Approximate values from a learned model.

formula; symmetry; case; theory; remark; result
tetragonal Sr2CuIn7; #99; -; ML-r²SCAN; -; plasma frequency 4.37 eV
La(001) coating on rock salt-structured BaO(001); -; -; ML-r²SCAN+rVV10 with HSE06 band edges; -; electron barrier -0.07 eV
cubic CaS(1 1 0) surface; #225; from the bulk band edges; ML-HSE06; -; ionization potential 5.44 eV
ML MoSe2/VSe2; -; -; ML-r²SCAN+rVV10 with HSE06 band edges; this method failed a lab check; electron barrier 1.28 eV
amorphous As39W35La26 oxynitride with 50% N; -; -; ML-r²SCAN+rVV10; a learned potential made the glass; Young's modulus 72 GPa
Pb(111) on V-ended V2AlC(0001) (211 MAX structure); -; -; ML-r²SCAN+rVV10; this method failed a lab check; work of separation 2.72 J/m²
ZnO(000-1)–AuAl2 interface; -; -; ML-r²SCAN with HSE06 band edges; this method failed a lab check; electron barrier 0.21 eV
La4SbO4I; P2/m; (111) surface; ML-r²SCAN+D4; -; ionization potential 3.26 eV
triclinic Hf5Zn10Si4Rh3Au8; #1; -; ML-r²SCAN; -; shear modulus 47.1 GPa
monoclinic Zr8P7; #15; -; ML-r²SCAN+rVV10; -; shear modulus 78 GPa
B27C63N10 glass (2.769 g/cc); -; -; ML-r²SCAN+rVV10; a learned potential made the glass; formation energy 0.29 eV/atom
triclinic C16H18N2O9; #1; -; ML-r²SCAN; -; electronic permittivity by r2SCAN 2.74